Surrogate-model predictions for possibly hypothetical materials (not calculations)

ML-DFT-r2SCAN predicts that the NbO/AlP(110) interface has a γ$_{int}$ of -0.5 J/m².
ML-DFT-r2SCAN gives the RhSi/In$_{2}$AsP(001) interface a γ$_{int}$ of 1.2 J/m².
ML-DFT-r2SCAN gives the PdGe/In$_{2}$AsP(001) interface a γ$_{int}$ of 0.7 J/m².
ML-DFT-r2SCAN predicts that Ti3AlC2 on β-Ga2O3(100) has a γ$_{int}$ of -3.6 J/m².
ML-DFT-r2SCAN predicts that the ZrGa$_{2}$/GaP(100) interface has a γ$_{int}$ of 0.7 J/m².
ML-DFT-r2SCAN predicts that La2Sn5 on 4H-SiC(000-1) has a γ$_{int}$ of 1.5 J/m².
ML-DFT-r2SCAN predicts that CuZn on AlN(0001) has a γ$_{int}$ of 1.9 J/m².
ML-DFT-r2SCAN gives NbC on c-BN(110) a γ$_{int}$ of 3.5 J/m².
ML-DFT-r2SCAN gives the ZrB$_{2}$/In$_{2}$AsP(001) interface a γ$_{int}$ of 1.4 J/m².
ML-DFT-r2SCAN predicts that the HfRh$_{3}$/AlN(10$\bar{1}$0) interface has a γ$_{int}$ of 2.1 J/m².
ML-DFT-r2SCAN predicts that Y2In on Si(001) has a γ$_{int}$ of -0.4 J/m².
ML-DFT-r2SCAN predicts that the Y/diamond(100) interface has a γ$_{int}$ of 2.0 J/m².
ML-DFT-r2SCAN predicts that TiPt3 on Si(111) has a γ$_{int}$ of 0.0 J/m².
ML-DFT-r2SCAN gives the VNi$_{2}$Ga/α-Ga$_{2}$O$_{3}$(0001) interface a γ$_{int}$ of 1.3 J/m².
ML-DFT-r2SCAN predicts that Nb6C5 on CdSe(000-1) has a γ$_{int}$ of 0.6 J/m².
ML-DFT-r2SCAN gives MgIn on Ge(110) a γ$_{int}$ of 0.5 J/m².